Estimates, from a fitted model

ML-estimated volume per atom [Å³ per atom]
DyPu3CoSb4 = 25.9
Ce0.75U0.25Cu1.11As2 = 19.71
SmTh3Sb3As2 = 27.7
Np2Os3WO13 = 12.32
UK2Te2O8 (space group P-1) = 17.90
PuP2Na4CO7 = 13.35
Na2.94Li0.06NpH2O6 = 12.59
U2TaH8N2O3 = 9.85
NOU = 13.18